Machine-learning estimates, not calculations

4H-SiC, Cl_Si substitution next to substitutional Si on the C sublattice / estimated HSE06 / complex binding energy for total charge +1 1.83 eV
zinc-blende GaAs (space group F-43m), Sn on Ga's site next to interstitial O / ML-predicted HSE06 / binding energy (positive if they attract) (between neutral defects) 0 eV